Machine-learning estimates, not calculations

We ran surrogate HSE06 on Te on O's site next to Zr on Cu's site in Cu2O (Pn-3m) and found that its pairing energy for Te_O[0] + Zr_Cu[+] -> (Te_O-Zr_Cu)[+] (energy cost of separating the pair) is 0.35 eV. When a Be–Fe defect pair (Be_Si–Fe_i) in silicon (Si) is calculated with ML-estimated HSE06 (remark: shallow levels aren't counted), the charge-state transition level (−/0) referenced to the VBM is 0.36 eV. When interstitial Pt diffusion in magnesium oxide (MgO) (neutral charge state) is calculated with ML-r2SCAN, the migration barrier is 0.88 eV. We ran ML-predicted HSE06 on an Al–F defect pair (Al_Ga–F_Sb) in gallium antimonide (GaSb) and found that its pairing energy for neutral pair from neutral constituents (energy cost of separating the pair) is 0.55 eV.